# Output of a DFT surrogate for possibly hypothetical materials (not first-principles results)

* Sb2Rh3Si4 (Cmce, orthorhombic), (010) surface plane: ML-r²SCAN γ_surf 0.79 J m⁻²
* HfSiSe (I4/mmm), (103) surface: ML-r2SCAN+rVV10 γ_surf 1.03 J m⁻²
* YSe5 (P-1), (001) surface: ML-r²SCAN γ_surf 0.07 J m⁻²
* Na3AgS2 (Ibam, orthorhombic), (011) surface plane: ML-r²SCAN γ_surf 0.44 J m⁻²